# A fitted model's guesses for materials that may not exist

| Formula | Space group | Functional | Result |
|---|---|---|---|
| Zr₂CuZn₁₆ | R3m | ML-r2SCAN | reflectance (450 nm) 54.8 % |
| CrMoGa6 | P4/mmm | ML-r2SCAN | elastic constant (C11) 198 GPa |